# Predictions of a model fitted to DFT for real and hypothetical materials (not simulated directly)

[ML-r2SCAN+rVV10 with HSE06 band edges] P-4m2 AlGaAs2(100) [zincblende (110)] on P43212 ZnP2(001): conduction offset (film less substrate) = 0.05 eV
[ML-r2SCAN meta-GGA] YScZn4Sn2 [P-6m2, hexagonal]: daylight through a 10 nm film = 16.3 %
[ML-r2SCAN+rVV10] Ba2BiUS6 [C2/m, monoclinic]: predicted band gap with spin-orbit coupling = 0.93 eV
[ML-r2SCAN meta-GGA] CuBe2AlS4 [Pmn2_1, orthorhombic]: largest atomic moment = 0.42 μB
[ML-r2SCAN meta-GGA] Sc2BiC [R-3m]: predicted band gap with spin-orbit coupling = 0.00 eV
[ML-r2SCAN+rVV10] CaY5Sb6 [C2/m]: width of hyperbolic range = 0.000 eV
[ML-r2SCAN+U] ZnScTiF6 [C2/c, monoclinic]: predicted least direct gap slope with log volume = 0.59 eV
[ML-r2SCAN meta-GGA] Ba2Au4Ga3Sn [Cmmm, orthorhombic]: interband ε2 (1 eV) = 36.5
[ML-r2SCAN+rVV10] La6FeAs2 [P-62m]: unscreened plasma energy of free electrons = 1.98 eV
[ML-r2SCAN with spin–orbit coupling] NaCd(OCN)3 [Pnma, orthorhombic]: valence spin splitting = 0.00 meV
[ML-r2SCAN meta-GGA] Ni–Co–Ga–Ta metallic glass (76 at.% Ni, 10 at.% Co, 9 at.% Ga and 5 at.% Ta) (remark: a learned potential made the glass): mean coordination = 12.3
[ML-r2SCAN+rVV10 with HSE06 band edges] Cd7ZnTe8 [F-43m], N on Te's site (remark: further charges may be stable): transition level below conduction band (0/-1) = 1.53 eV
[ML-r2SCAN meta-GGA] Rh3AgSiS7 [P6_3, hexagonal]: electron density of states mass = 2.22 m_e
[ML-r2SCAN shifted to the HSE06 gap] RbTaCl2F4 [P42/mcm]: onset of direct absorption at 10 per μm = 6.05 eV
[ML-r2SCAN+rVV10] NaCaInBr6 [P312, trigonal]: hole mass (in the ab plane) = 5.1 m_e
[ML-r2SCAN shifted to the HSE06 gap] Rb2SrPuO4 [P2/m, monoclinic]: Abbe number = 33.1
[ML-r2SCAN meta-GGA] Ti4AlPN2 [P-6m2, hexagonal]: resistivity times mean free path along best axis = 19.5 ×10⁻¹⁶ Ω m²
[ML-HSE06 with spin–orbit coupling] Si0.25Ge0.75/Si0.875Ge0.125 on Si0.5Ge0.5(001): predicted second layer's gap = 0.83 eV
[ML-r2SCAN meta-GGA] TaWZn6 [P4/mmm, tetragonal] (remark: probably metallic, and in good metals electrons carry most of the heat): minimum lattice thermal conductivity = 0.96 W/(m K)
[ML-r2SCAN+rVV10 shifted to the HSE06 gap] C20H15N3F2 [P-1]: direct absorption at 589 nm = 0.0 per μm
[ML-r2SCAN+rVV10] Si3Al4 [P-43m, cubic]: density = 2.37 g/cm³
[ML-r2SCAN+U shifted to the HSE06 gap] ordered K2.75Li0.25MnO4 [I-42m, tetragonal]: efficiency of an ideal solar cell 0.5 μm thick by direct absorption = 0.7 %
[ML-HSE06 hybrid DFT] KUAgP3 [C2, monoclinic]: predicted least direct gap = 1.23 eV
[ML-r2SCAN meta-GGA] Li3Al3TlPt [C2/m, monoclinic]: Young's modulus = 90 GPa
[ML-r2SCAN meta-GGA] KZr2Ta3Sb2Pd [Pnma, orthorhombic]: highest phonon frequency = 235 cm-1
[ML-r2SCAN meta-GGA] Ti2VAuC [P4/mmm]: elastic constant (C44) = 97.2 GPa
[ML-r2SCAN shifted to the HSE06 gap] Mg5V3O12F [P63/m]: onset of direct absorption at 10 per μm = 5.63 eV
[ML-r2SCAN meta-GGA] InLaScCu [F-43m, cubic]: interband ε2 (1 eV) = 29.7
[ML-r2SCAN meta-GGA] TiV3B4 [Pmm2]: states at Fermi level = 0.287 per eV per atom
[ML-HSE06 hybrid DFT] Au2CdSiS4 [I-42m, tetragonal]: volume = 22.3 Å³/atom
[ML-r2SCAN meta-GGA] Bi2Ni2S5 [P6_3/mmc, hexagonal]: interband ε2 (1 eV) = 17.2
[ML-r2SCAN meta-GGA] Mg2NiIr3In4 [P-4m2, tetragonal]: colour CIELAB (L*) = 81.0